# Machine-learning estimates for known or invented materials

With ML-r²SCAN with HSE06 band edges, we obtain for a ZrH contact to 4H-SiC (0001) (remark: this method failed a lab check) a Schottky barrier to the conduction band of 0.9 eV.
Calculations on VSn2 on ZnO(10-10) with ML-r²SCAN with HSE06 band edges (remark: this method failed a lab check) yield a Schottky barrier to the conduction band of -0.1 eV.
With ML-r²SCAN with HSE06 band edges, we obtain for a ReO3 contact to ZnO (10-10) (remark: this method failed a lab check) a Schottky barrier to the conduction band of 1.1 eV.
Calculations on a NiP3 contact to AlN (0001) with ML-r²SCAN with HSE06 band edges (remark: this method failed a lab check) yield a Schottky barrier to the conduction band of 2.1 eV.
Calculations on YB12 on 3C-SiC(001) with ML-r²SCAN with HSE06 band edges (remark: this method failed a lab check) yield a Schottky barrier to the conduction band of 0.5 eV.
Calculations on a ZrVSi contact to diamond (110) with ML-r²SCAN with HSE06 band edges (remark: this method failed a lab check) yield a Schottky barrier to the conduction band of 4.3 eV.
With ML-r²SCAN with HSE06 band edges, we obtain for ScSb2 on AlAs(110) (remark: this method failed a lab check) a Schottky barrier to the conduction band of 0.8 eV.
With ML-r²SCAN with HSE06 band edges, we obtain for a LaC2 contact to Ge (110) (remark: this method failed a lab check) a Schottky barrier to the conduction band of 0.5 eV.
With ML-r²SCAN with HSE06 band edges, we obtain for a Be contact to N-terminated diamond (001) (remark: this method failed a lab check) a Schottky barrier to the conduction band of 3.2 eV.
With ML-r²SCAN with HSE06 band edges, we obtain for an YPd3 contact to AlP (001) (remark: this method failed a lab check) a Schottky barrier to the conduction band of 0.6 eV.
With ML-r²SCAN with HSE06 band edges, we obtain for a CoAl contact to β-Ga2O3 (100) (remark: this method failed a lab check) a Schottky barrier to the conduction band of 0.0 eV.
With ML-r²SCAN with HSE06 band edges, we obtain for a ScRu contact to ZnO (10-10) (remark: this method failed a lab check) a Schottky barrier to the conduction band of -0.3 eV.
With ML-r²SCAN with HSE06 band edges, we obtain for a Nb2Se contact to SiGe (001) (remark: this method failed a lab check) a Schottky barrier to the conduction band of 0.7 eV.
Calculations on a LaC2 contact to CdZnTe2 (001) with ML-r²SCAN with HSE06 band edges (remark: this method failed a lab check) yield a Schottky barrier to the conduction band of 0.1 eV.
With ML-r²SCAN with HSE06 band edges, we obtain for TiC on 4H-SiC(0001) (remark: this method failed a lab check) a Schottky barrier to the conduction band of 1.3 eV.
Calculations on Ca2N on CdZnTe2(001) with ML-r²SCAN with HSE06 band edges (remark: this method failed a lab check) yield a Schottky barrier to the conduction band of 0.1 eV.
Calculations on an IrO2 contact to O-terminated diamond (001) with ML-r²SCAN with HSE06 band edges (remark: this method failed a lab check) yield a Schottky barrier to the conduction band of 3.1 eV.
With ML-r²SCAN with HSE06 band edges, we obtain for a Ni2P contact to Si (001), with O segregated at the interface (remark: this method failed a lab check) a Schottky barrier to the conduction band of 0.6 eV.
Calculations on a Mg2Au contact to O-terminated diamond (001) with ML-r²SCAN with HSE06 band edges (remark: this method failed a lab check) yield a Schottky barrier to the conduction band of 3.8 eV.
With ML-r²SCAN with HSE06 band edges, we obtain for LaSe on AlN(000-1) (remark: this method failed a lab check) a Schottky barrier to the conduction band of 3.0 eV.
With ML-r²SCAN with HSE06 band edges, we obtain for a Hf5Si3 contact to Si (001), with Pt segregated at the interface (remark: this method failed a lab check) a Schottky barrier to the conduction band of 0.4 eV.
Calculations on WIr on F-terminated diamond(110) with ML-r²SCAN with HSE06 band edges (remark: this method failed a lab check) yield a Schottky barrier to the conduction band of 1.1 eV.
Calculations on an ErSi contact to c-BN (001) with ML-r²SCAN with HSE06 band edges (remark: this method failed a lab check; 4f levels left out) yield a Schottky barrier to the conduction band of 3.4 eV.
Calculations on a TiSi2 contact to β-Ga2O3 (010) with ML-r²SCAN with HSE06 band edges (remark: this method failed a lab check) yield a Schottky barrier to the conduction band of 0.2 eV.
Calculations on a Nb3Pb contact to AlGaAs2 (001) with ML-r²SCAN with HSE06 band edges (remark: this method failed a lab check) yield a Schottky barrier to the conduction band of 0.9 eV.
With ML-r²SCAN with HSE06 band edges, we obtain for a Ba contact to AlGaAs2 (001) (remark: this method failed a lab check) a Schottky barrier to the conduction band of 0.8 eV.
Calculations on an AgZn contact to Si (110) with ML-r²SCAN with HSE06 band edges (remark: this method failed a lab check) yield a Schottky barrier to the conduction band of 0.7 eV.
Calculations on a Pt2Sn3 contact to GaN (10-10) with ML-r²SCAN with HSE06 band edges (remark: this method failed a lab check) yield a Schottky barrier to the conduction band of 1.3 eV.
With ML-r²SCAN with HSE06 band edges, we obtain for a TiRe contact to GaAs (001) (remark: this method failed a lab check) a Schottky barrier to the conduction band of 0.5 eV.
Calculations on a ZrGa contact to c-BN (001) with ML-r²SCAN with HSE06 band edges (remark: this method failed a lab check) yield a Schottky barrier to the conduction band of 3.1 eV.
Calculations on LuSi on H-terminated diamond(111) with ML-r²SCAN with HSE06 band edges (remark: this method failed a lab check) yield a Schottky barrier to the conduction band of 4.2 eV.
Calculations on a Rh3Te2 contact to β-Ga2O3 (-201) with ML-r²SCAN with HSE06 band edges (remark: this method failed a lab check) yield a Schottky barrier to the conduction band of 1.2 eV.